Machine-learning estimates for real and hypothetical materials

When LaPd2In9 (P6/mmm, no. 191) is calculated with ML-r2SCAN, the spectral width of the hyperbolic regime is 0.000 eV.

We ran ML-r2SCAN on NdBi(PO4)2 (I-4m2, no. 119) and found that its binding energy of the electron polaron is 226 meV.